Every entry in this file is a machine-learned estimate of what the listed functional would return, not a calculated or measured result. Some random noise has been added.

Q: What is the ML-predicted HSE06 incremental binding energy (separate cluster and interstitial minus the combined complex, all neutral) for a single Zn interstitial added to a vacant site bordered by two As in substitutional positions in germanium? A: 4.8 eV.
For the binding energy (separated minus paired, all defects neutral) of Cr substituting for Si in the first coordination shell of an extra Nb atom between lattice sites in SiGe, ordered as zinc blende (the real alloy is random), ML-predicted HSE06 yields about 2.3 eV.
With exchange and correlation described by ML-predicted HSE06, the pair dissociation energy (energy needed to split the neutral pair into isolated neutral defects) for one F atom in place of a host Si atom in the first coordination shell of one La atom in place of a host Si atom in SiGe, ordered as zinc blende (the real alloy is random) is 3.0 eV.
The ML-predicted HSE06 cumulative binding energy for the vacancy-dopant cluster MgSb3V in germanium (remark: all defects neutral) is 6.0 eV.
With ML-predicted HSE06, the neutral binding energy (referenced to the two isolated neutral defects, positive if pairing is favoured) for the nearest-neighbour pair of a single W atom replacing Si and an interstitial B atom in silicon is about 4.5 eV.
Checked the ML-predicted HSE06 full dissociation energy (cost of separating the cluster into a vacancy and individual dopants, all neutral) for the dopant-decorated vacancy AsB3V in Ge and got about 1.95 eV.
System: a single N atom replacing Ge paired with an extra Hf atom between lattice sites at nearest-neighbour distance in SiGe, ordered as zinc blende (the real alloy is random); functional: ML-predicted HSE06; pair binding energy (energy of the isolated neutral defects minus that of the neutral pair): 2.5 eV.
ML-predicted HSE06 pair binding energy (energy of the isolated neutral defects minus that of the neutral pair) for a pair of adjacent defects in Si (Fd-3m) comprising interstitial N and the Mg_Si substitutional defect: 1.9 eV.
The pairwise binding energy that ML-predicted HSE06 assigns to the first-neighbour pair formed by Cl substituting for Si and one Cr atom in an interstitial position in Si (Fd-3m) (remark: all defects neutral) is 1.98 eV.
Note that the ML-predicted HSE06 complex binding energy (sum of the two neutral formation energies minus that of the neutral pair) for one Br atom in place of a host Si atom next to Se on the Si sublattice in silicon is about 2.8 eV.
Entry for the complex formed when a single B interstitial joins a complex of one vacancy and three In on adjoining lattice sites in germanium: ML-predicted HSE06 trapping energy (energy released when the neutral cluster binds one more neutral interstitial) = about 3.6 eV.
For the complex formed when the Fe_i defect joins a single Bi4V defect in silicon (remark: all defects neutral), the interstitial-to-cluster binding energy at the ML-predicted HSE06 level of theory is 1.0 eV.
